Rough figures, taken from calculations and perturbed at random

- monoclinic HfO2, In(Hf)-Ti(Hf) associate: approximate HSE06 hybrid DFT (remark: the host may rearrange around In_Hf–Ti_Hf(+1)) transition level ε(+/0) measured from the VBM 0.41 eV